Estimates for ideal, clean interfaces

We ran ML-predicted r2SCAN+rVV10 on tetragonal CoPt(100)/hexagonal Ru2B3(10-10) and found that its work of separation is 4.04 J/m².